Predictions of a model fitted to DFT for known or invented materials

[an ML model of a learned potential] melt-quenched amorphous Ge0.53Mg0.37Al0.1O0.874N0.471: mass per unit volume = 3.58 g/cm3
[an ML model of a learned potential] melt-quenched amorphous 97SiO2-3SrO (mol%): mass per unit volume = 2.25 g/cm3
[an ML model of a learned potential] melt-quenched amorphous Ge52Sb16As7Te25: mass per unit volume = 5.34 g/cm3
[an ML model of a learned potential] melt-quenched amorphous Si10Ge9Ga5Se76: mass per unit volume = 3.78 g/cm3
[an ML model of a learned potential] melt-quenched amorphous Si30S22Se30Te18: mass per unit volume = 2.97 g/cm3
[an ML model of a learned potential] melt-quenched amorphous 69.3TeO2-30.7Al2O3 (mol%): mass per unit volume = 4.00 g/cm3
[an ML model of a learned potential] amorphous Sb oxynitride with 35% N: mass per unit volume = 5.07 g/cm3
[an ML model of a learned potential] melt-quenched amorphous 45.1Ta2O5-18.9Y2O3-36.1SiO2 (mol%): mass per unit volume = 5.78 g/cm3
[an ML model of a learned potential] amorphous Ge36Ga4As5S17Te38: mass per unit volume = 4.80 g/cm3
[an ML model of a learned potential] melt-quenched amorphous 67.5SiO2-17.2La2O3-15.2Sc2O3 (mol%): mass per unit volume = 3.82 g/cm3
[an ML model of a learned potential] melt-quenched amorphous 38.9Ta2O5-61.1SiO2 (mol%): mass per unit volume = 4.76 g/cm3
[an ML model of a learned potential] melt-quenched amorphous 32.1Al2O3-54SiO2-13.9Y2O3 (mol%): mass per unit volume = 3.10 g/cm3
[an ML model of a learned potential] melt-quenched amorphous Si0.57Al0.43O1.107N0.452: mass per unit volume = 2.72 g/cm3
[an ML model of a learned potential] amorphous Sr70Sb30 oxide: mass per unit volume = 4.43 g/cm3
[an ML model of a learned potential] melt-quenched amorphous Ge23As13Se64: mass per unit volume = 4.00 g/cm3
[an ML model of a learned potential] melt-quenched amorphous La0.47Si0.34Al0.19O1.342N0.219: mass per unit volume = 4.69 g/cm3